Values estimated by a neural network (not simulated directly).

ML-r2SCAN+rVV10 shifted to the HSE06 gap run on Cu₂NpO₄Tl₂ (C2/m, No. 12) finished: photon energy at which the direct absorption coefficient reaches 1 μm⁻¹ = 2.43 eV
ML-r2SCAN+rVV10 shifted to the HSE06 gap run on Ba₄H₃₅C₁₅N₁₃O₇ (R3, No. 146) finished: photon energy at which the direct absorption coefficient reaches 1 μm⁻¹ = 5.87 eV
ML-r2SCAN shifted to the HSE06 gap run on Mn3SiMo2Se4O18 (R3) finished: photon energy at which the direct absorption coefficient reaches 1 μm⁻¹ = 2.85 eV
ML-r2SCAN+rVV10 shifted to the HSE06 gap run on LiAsH6C4NCl (P-1) finished: photon energy at which the direct absorption coefficient reaches 1 μm⁻¹ = 3.96 eV
ML-r2SCAN shifted to the HSE06 gap + spin-orbit coupling run on Cl₆K₂NiS (R3, No. 146) finished: photon energy at which the direct absorption coefficient reaches 1 μm⁻¹ = 3.01 eV
ML-r2SCAN shifted to the HSE06 gap + spin-orbit coupling run on Ca₃MgSnTe₅ (R3m, No. 160) finished: photon energy at which the direct absorption coefficient reaches 1 μm⁻¹ = 1.44 eV
ML-r2SCAN shifted to the HSE06 gap run on C₃Ge₃O₁₆PbSn (P1̄, No. 2) finished: photon energy at which the direct absorption coefficient reaches 1 μm⁻¹ = 4.79 eV
ML-r2SCAN+rVV10 shifted to the HSE06 gap run on Al₂CdS₂Se₂ (P1, No. 1) finished: photon energy at which the direct absorption coefficient reaches 1 μm⁻¹ = 3.54 eV